CaMgFeCoP (P3̄m1, no. 164) was studied in ML-DFT (r2SCAN), where its estimated band gap equals 0.00 eV. Within ML-HSE06+SOC, the GaP₁₋ₓSbₓ (x = 0.9375)/In₀.₈₇₅Al₀.₀₆₂₅Ga₀.₀₆₂₅As interface, pseudomorphic on AlSb(001) (remark: this method failed a lab check) is found to have an electron barrier from the first layer into the second of -0.69 eV.